Rb3TlSn2Sb2Br14 (P2, No. 3) by ML-r2SCAN and r2SCAN+rVV10 → normal-incidence reflectance below the band gap 0.13
HfV5N5 (C2/m, No. 12) by ML-r2SCAN → specific heat c_v at 298 K 0.41 J/g·K
trigonal SrMg2Sb2(10-11)/orthorhombic MoO3(100) junction by ML-r2SCAN+rVV10 with HSE06 band edges → conduction-band edge of the film above that of the substrate 1.1 eV
Cd2ScIn3 (P4/mmm, No. 123) by ML-r2SCAN → interband imaginary permittivity ε″ at 0.5 eV 84
NiAlAuO6 (P42nm) by ML-r2SCAN+U → CB1–CB2 separation within the CBM spin channel 0.0 eV
ErSb/AlN(000-1) stack by ML-r2SCAN with HSE06 band edges (remark: this method failed a lab check; 4f levels left out) → p-type barrier height 3.3 eV
Bi3MgCrS7 (P63) by ML-r2SCAN → Debye temperature θ_D from the average phonon frequency 358 K
NbMo5 (Cmmm, No. 65) by ML-r2SCAN → lowest bare plasma energy over all polarisations 7.4 eV
LaZn2S4 (C2/c, No. 15) by ML-r2SCAN → speed of longitudinal sound waves 4.7 km s⁻¹
YCu5Au7 (Imm2) by ML-r2SCAN → interband imaginary permittivity ε″ at 2 eV 11
Pa-3 PtP2(110) on P21/m TiS3(001) by ML-r2SCAN+rVV10 with HSE06 band edges → conduction-band edge of the film above that of the substrate 0.7 eV
Ca2RhPt3 (R-3m) by ML-r2SCAN → interband imaginary permittivity ε″ at 0.75 eV 54